We used a machine-learned model to estimate what the named method would give for every value below; these are not calculations or measurements. Some random noise has been added.

The predicted film-substrate work of separation (including relaxation, with the impurity remaining on the surface where it is more stable) for the Ru (0001)/BaSO₄ (100) junction incorporating N impurities at 8.4e14 cm⁻² (remark: this method failed a lab check: a work of adhesion's change between two substrates), using surrogate r2SCAN+rVV10, is 0.4 J/m^2.
For As at a site normally held by Si at the interface that Si (001) forms with a-In₀.₈Nb₀.₂O₁.₇ (remark: an idealized interface; a learned potential made the glass), surrogate r²SCAN gives the best-site segregation energy as -0.5 eV.
Within the surrogate r2SCAN+rVV10 approximation, the relaxed work of separation (cost per unit area of detaching the film, with the impurity on the more favourable face) for the In (101)/Mo₂C (111) interface after the addition of H at an areal density of 3.1 nm^-2 (remark: this method has passed no lab check, and failed one on pairs that react) takes the value 1.9 J/m^2.
Q: What is the surrogate r²SCAN segregation energy (best interface site versus semiconductor bulk, negative values favour pile-up) for a single Ta interstitial at the interface that SiGe (001) forms with Pd (remark: an idealized interface)? A: -2.32 eV.
Result for an interface holding a sheet density of 3.2e14 Cl atoms per cm² between Au (111) and Ni₂Si (210) (remark: this method has passed no lab check, and failed one on pairs that react), surrogate r2SCAN+rVV10 level, interfacial work of separation (both surfaces relaxed, impurity retained by the one that binds it more strongly): 1.5 J/m^2.
The surrogate r²SCAN segregation energy (minimum dopant energy over interface sites minus its energy within the semiconductor) for Cl at an interstitial site at the junction of Zr₅Ge₃ and Si (001) (remark: an idealized interface) is about -4.22 eV.
Using surrogate r²SCAN, we find that the interface segregation energy (lowest-energy interface site minus semiconductor bulk site) for an interface between HfSi and Ge (110) containing Pd at an interstitial site (remark: an idealized interface) is -2.3 eV.
The relaxed separation work (lower of the values for leaving the impurity on the film or on the substrate) obtained with surrogate r2SCAN+rVV10 for Ag (111) deposited over 1.3e15 B atoms per square centimetre on Ti₅Si₃ (101̄0) (remark: this method has passed no lab check, and failed one on pairs that react) is about 2.2 J/m^2.
Applied to a single Cu interstitial at the a-Y₀.₈Ta₀.₂O₁.₇/SiGe₃ (001) interface (remark: an idealized interface; a learned potential made the glass), surrogate r²SCAN gives the segregation energy (dopant energy at the best interface site minus that inside the semiconductor) as about -0.2 eV.
We consider Te occupying one Si site at the boundary between SiGe (001) and a film of ZrVSi (relaxed from COD 9008332) (remark: an idealized interface), for which the surrogate r²SCAN best-site segregation energy (interface minus semiconductor interior) is -2.4 eV.
The surrogate r²SCAN result for the work of adhesion (energy per area to part the interface into relaxed surfaces, leaving the impurity where the energy is lower) of the CoAl (110)/Co-terminated CoSi (111) boundary decorated with F at a coverage of 1/3 ML (remark: not checked against measurements) is 0.79 J/m^2.
[surrogate r2SCAN+rVV10] The work of separation for the NiAl (110)/YOF (0001) interface after the addition of 12.1 atoms of O per square nanometre (remark: this method failed a lab check: a work of adhesion's change between two substrates) is 0.6 J/m^2.
Entry for Ba at the Si position adjacent to In at the Si position in zinc-blende SiGe (ordered alloy): surrogate HSE06 complex binding energy for neutral defects (energy cost of separating the pair) = 0.20 eV.
Going by surrogate r2SCAN+rVV10, the work of separation after relaxation for an overlayer of Tl (0001) on Ti-terminated Ti₂AlC (0001) with H at 13.8 atoms per nm² at the buried interface (remark: this method has passed no lab check, and failed one on pairs that react) should be about 0.9 J/m^2.
System: TiAl (101) on ZrO2-terminated BaZrO₃ (001) with H at a dose of 9.7e14 cm^-2 between them (remark: not checked against measurements); functional: surrogate r²SCAN; separation energy per unit area (after relaxation, impurity kept on the side that minimizes the energy): 0.64 J/m^2.
